Machine-learning estimates for materials that may not exist (not simulated directly):

Calculations on Se-As-Ge glass (31 at.% As and 12 at.% Ge, balance Se) with ML-r2SCAN with HSE06's shift (remark: a learned potential made the glass; this method failed a lab check) yield a predicted Tauc-plot optical bandgap of 1.60 eV.

With ML-r2SCAN with HSE06's shift, we obtain for GeTe2Se7 glass (remark: a learned potential made the glass; this method failed a lab check) a predicted Tauc-plot optical bandgap of 1.20 eV.

With ML-r2SCAN with HSE06's shift, we obtain for Se-Te-B glass (30 at.% Te and 24 at.% B, balance Se) (remark: a learned potential made the glass; this method failed a lab check) a predicted Tauc-plot optical bandgap of 1.21 eV.

Calculations on Se-S-Ge-Ag glass (36 at.% S, 8 at.% Ge and 5 at.% Ag, balance Se) with ML-r2SCAN with HSE06's shift (remark: a learned potential made the glass; this method failed a lab check) yield a predicted Tauc-plot optical bandgap of 1.38 eV.

With ML-r2SCAN with HSE06's shift, we obtain for strontium zirconium oxide glass (Zr/(Sr+Zr) = 0.31) (remark: a learned potential made the glass; this method failed a lab check) a predicted Tauc-plot optical bandgap of 4.74 eV.

Calculations on amorphous Si68Cu24B8 oxide with ML-r2SCAN with HSE06's shift (remark: a learned potential made the glass; this method failed a lab check) yield a predicted Tauc-plot optical bandgap of 4.81 eV.

Calculations on tungsten silicon oxide glass (W0.81Si0.19O2.81) with ML-r2SCAN with HSE06's shift (remark: a learned potential made the glass; this method failed a lab check) yield a predicted Tauc-plot optical bandgap of 4.05 eV.

Calculations on Se-Ge-Si-P glass (21 at.% Ge, 16 at.% Si and 9 at.% P, balance Se) with ML-r2SCAN with HSE06's shift (remark: a learned potential made the glass; this method failed a lab check) yield a predicted Tauc-plot optical bandgap of 1.50 eV.

With ML-r2SCAN with HSE06's shift, we obtain for zirconium bismuth oxide glass (Bi/(Zr+Bi) = 0.33) (remark: a learned potential made the glass; this method failed a lab check) a predicted Tauc-plot optical bandgap of 3.86 eV.

Calculations on tantalum aluminum titanium oxide glass (Ta0.77Al0.14Ti0.09O2.315) with ML-r2SCAN with HSE06's shift (remark: a learned potential made the glass; this method failed a lab check) yield a predicted Tauc-plot optical bandgap of 4.57 eV.

With ML-r2SCAN with HSE06's shift, we obtain for Se-Te-Ga glass (20 at.% Te and 4 at.% Ga, balance Se) (remark: a learned potential made the glass; this method failed a lab check) a predicted Tauc-plot optical bandgap of 1.00 eV.

Calculations on As-Se-S glass (33 at.% Se and 2 at.% S, balance As) with ML-r2SCAN with HSE06's shift (remark: a learned potential made the glass; this method failed a lab check) yield a predicted Tauc-plot optical bandgap of 1.22 eV.

Calculations on amorphous Al52N30Bi18 oxide with ML-r2SCAN with HSE06's shift (remark: a learned potential made the glass; this method failed a lab check) yield a predicted Tauc-plot optical bandgap of 4.21 eV.

Calculations on zirconium tungsten oxide glass (W/(Zr+W) = 0.34) with ML-r2SCAN with HSE06's shift (remark: a learned potential made the glass; this method failed a lab check) yield a predicted Tauc-plot optical bandgap of 4.19 eV.

With ML-r2SCAN with HSE06's shift, we obtain for Se-Ge-Te glass (26 at.% Ge and 14 at.% Te, balance Se) (remark: a learned potential made the glass; this method failed a lab check) a predicted Tauc-plot optical bandgap of 1.41 eV.

Calculations on amorphous Cu65B24Si11 oxynitride with 50% N with ML-r2SCAN with HSE06's shift (remark: a learned potential made the glass; this method failed a lab check) yield a predicted Tauc-plot optical bandgap of 2.94 eV.

With ML-r2SCAN with HSE06's shift, we obtain for amorphous Se29Ge7Si22S42 (remark: a learned potential made the glass; this method failed a lab check) a predicted Tauc-plot optical bandgap of 2.31 eV.

Calculations on Lu-Se-Ge glass (35 at.% Se and 17 at.% Ge, balance Lu) with ML-r2SCAN with HSE06's shift (remark: a learned potential made the glass; this method failed a lab check) yield a predicted Tauc-plot optical bandgap of 2.17 eV.

Calculations on Se-Sb-Ge-Si glass (27 at.% Sb, 15 at.% Ge and 9 at.% Si, balance Se) with ML-r2SCAN with HSE06's shift (remark: a learned potential made the glass; this method failed a lab check) yield a predicted Tauc-plot optical bandgap of 0.95 eV.

Calculations on silicon boron sodium oxide glass (B/(Si+B+Na) = 0.22, Na/(Si+B+Na) = 0.19) with ML-r2SCAN with HSE06's shift (remark: a learned potential made the glass; this method failed a lab check) yield a predicted Tauc-plot optical bandgap of 6.88 eV.

Calculations on Sb-Ge-Te glass (39 at.% Ge and 9 at.% Te, balance Sb) with ML-r2SCAN with HSE06's shift (remark: a learned potential made the glass; this method failed a lab check) yield a predicted Tauc-plot optical bandgap of 0.27 eV.

Calculations on Sb-Te-S-Se glass (8 at.% Te, 8 at.% S and 7 at.% Se, balance Sb) with ML-r2SCAN with HSE06's shift (remark: a learned potential made the glass; this method failed a lab check) yield a predicted Tauc-plot optical bandgap of 0.28 eV.

With ML-r2SCAN with HSE06's shift, we obtain for niobium zirconium hafnium silicon oxide glass (Zr/(Nb+Zr+Hf+Si) = 0.23, Hf/(Nb+Zr+Hf+Si) = 0.08, Si/(Nb+Zr+Hf+Si) = 0.06) (remark: a learned potential made the glass; this method failed a lab check) a predicted Tauc-plot optical bandgap of 4.28 eV.

Calculations on hafnium magnesium oxide glass (Hf0.93Mg0.07O1.93) with ML-r2SCAN with HSE06's shift (remark: a learned potential made the glass; this method failed a lab check) yield a predicted Tauc-plot optical bandgap of 5.50 eV.